Estimates for ideal, clean interfaces

[surrogate r²SCAN+rVV10] hcp Os(0001) on trigonal BaSb2O6(10-11) (remark: this method failed a lab check: work of separation): work of separation W_sep = 1.7 J/m²